Surrogate-model predictions

[estimated r2SCAN+rVV10] Fd-3m LaRh2(100) on I41md NbP(103): work of separation = 3.25 J/m²
[estimated r2SCAN+rVV10] Rb₂HgO₂(101)/DyCl₃(001) stack: work of separation = 0.27 J/m²
[estimated r2SCAN+rVV10] TaS₃(101̄)/TiSi(110) stack: work of separation = 0.94 J/m²
[estimated r2SCAN+rVV10] Ni₃C(101̄4)/AuSn₄(001) stack: work of separation = 3.09 J/m²